BaAuSi (P213); ML-DFT-r2SCAN; vibrational zero-point energy 26.0 meV per atom
ZnSn(AsO4)2 (P2/m); ML-DFT-r2SCAN; vibrational zero-point energy 75 meV per atom
Ba$_{2}$O$_{8}$Zr$_{3}$ (C2/m); ML-DFT-r2SCAN; vibrational zero-point energy 57.9 meV per atom
C$_{8}$H$_{6}$O$_{6}$Sr (P$\bar{1}$); ML-r²SCAN+rVV10; vibrational zero-point energy 181 meV per atom
BFe$_{4}$GdIr$_{12}$Os$_{3}$ (I4/mmm); ML-DFT-r2SCAN; vibrational zero-point energy 31.9 meV per atom
CaCuF$_{4}$ (C2/c); ML-DFT-r2SCAN; vibrational zero-point energy 49.5 meV per atom
CaNd$_{2}$O$_{5}$ (Pmmn); ML-r²SCAN+U; vibrational zero-point energy 55.2 meV per atom
Ag$_{2}$Cr$_{2}$O$_{9}$Sr$_{2}$ (Amm2); ML-DFT-r2SCAN; vibrational zero-point energy 61.8 meV per atom
CaSr$_{2}$Ta$_{2}$ (Cmc2$_{1}$); ML-r²SCAN+rVV10; vibrational zero-point energy 19.7 meV per atom
CaCo$_{2}$LaO$_{12}$Sr$_{6}$ (C2/c); ML-r²SCAN+U; vibrational zero-point energy 52.4 meV per atom
BeCd$_{2}$HgTe$_{4}$ (P3); ML-r²SCAN+rVV10; vibrational zero-point energy 25.4 meV per atom
ScHf3Se8 (R-3m); ML-r²SCAN+rVV10; vibrational zero-point energy 26.3 meV per atom